compound; space group; system; theory; remark; result
Nb3Se4/GaAs(110); -; -; ML-r²SCAN with HSE06 band edges; this method failed a lab check; φBn 0.72 eV
Sn2Tl2Si2O7(0001) surface; P-3m1, No. 164; from the bulk band edges; ML-r²SCAN; -; ionization energy 5.15 eV
tantalum gallium barium oxide glass (Ga/(Ta+Ga+Ba) = 0.13, Ba/(Ta+Ga+Ba) = 0.06); -; -; ML-r²SCAN+rVV10; a learned potential made the glass; formation energy -2.96 eV/atom
interface of AlP0.75As0.25 with Al0.9375In0.0625As (substrate: In0.3Ga0.7As(110)); -; -; ML-HSE06 + spin-orbit coupling; this method failed a lab check; valence band offset (AlAs0.25P0.75 relative to In0.0625Al0.9375As) -0.23 eV
BGaO2Te; P21/m, No. 11; -; ML-r²SCAN; without LO-TO splitting; highest-frequency Γ mode without LO–TO splitting 1479 cm⁻¹
MgP2 (magnesium phosphide); P43212, No. 96; P-site C; ML-DD-RSH-CAM; further charges may be stable; charge-state transition level (0/+1) referenced to the VBM 0.52 eV
ZrC on ZnO(10-10); -; -; ML-r²SCAN; -; interface energy -1.42 J/m^2
O14H10ClN3Te; P-1, No. 2; -; ML-HSE06; -; estimated band-gap energy 5.11 eV
HgMg2Te3; Cc; (010) surface, from the bulk band edges; ML-HSE06; -; ionization energy 6.07 eV
PbS2O6; R-3m, No. 166; -; ML-HSE06; -; estimated band-gap energy 5.35 eV
PdGa on 6H-SiC(000-1); -; -; ML-r²SCAN with HSE06 band edges; this method failed a lab check; φBn 1.60 eV
interface of Ge with In0.1875Al0.625Ga0.1875P (substrate: GaAs(001)); -; -; ML-HSE06 + spin-orbit coupling; this method failed a lab check; conduction band offset (In0.1875Al0.625Ga0.1875P relative to Ge) -0.12 eV
Ca23ZnZr4O32 (calcium zinc zirconium oxide); Amm2, No. 38; (100) slab; ML-RPBE; -; DFT-RPBE adsorption energy E_ads of N 2.06 eV
C24H22CuN4O10S2; P-1; -; ML-HSE06; -; estimated band-gap energy 3.43 eV
Cu2CSe3(-111) surface; P1, No. 1; -; ML-r²SCAN+rVV10; -; work function φ 5.23 eV
Ti2Ga2S7 (titanium gallium sulfide); Imm2, No. 44; (010) slab, from the bulk band edges; ML-HSE06; -; ionization energy 6.45 eV